Predictions of a model fitted to DFT for materials that may not exist:

With ML-r2SCAN+rVV10, we obtain for amorphous P60Pd40 oxynitride with 47% N (remark: a learned potential made the glass) a formation energy per atom of -1.26 eV per atom. With ML-r2SCAN+rVV10, we obtain for the Mg2SnP2Te(116) surface (I-4m2, #119) an ionisation energy of 5.52 eV. Calculations on trigonal BaMg2As2(0001) with a cubic BaS(100) overlayer with ML-r2SCAN+rVV10 with HSE06 band edges yield a valence band offset E_v(film) − E_v(substrate) of -1.63 eV. With ML-HSE06 with spin–orbit coupling, we obtain for the junction between AlGaAs (43.75% Al) and InP (substrate: GaAs(110)) (remark: this method failed a lab check) a valence band offset E_v(first layer) − E_v(second layer) of -0.02 eV. With ML-r2SCAN+rVV10, we obtain for Fm-3m Au(100) on Pm-3m K3OI(100) (remark: this method failed a lab check) an ideal work of separation of 1.13 J m-2. Calculations on Zr on the In site in double perovskite Ba2InSbO6 with ML-HSE06 (remark: further charges may be stable) yield an E(+/0) - E_VBM of 2.67 eV. With ML-r2SCAN with HSE06 band edges, we obtain for the interface between Mo3S4 and diamond(110) (remark: this method failed a lab check) an electron barrier height of 3.88 eV. With ML-r2SCAN with HSE06 band edges, we obtain for the interface between TiC and BAs(001) (remark: this method failed a lab check) an electron barrier height of 0.93 eV.